Estimates, from a fitted model

For each compound: ML-estimated direct band gap [eV]; ML-estimated bulk modulus [GPa]
CsInO2: 3.79, 64
B0.98Si0.02: 1.88, 200
As0.9P0.1: 1.20, 38
MgSiAg2S4: 3.50, 62
SrCu2(SO4)3: 2.99, 52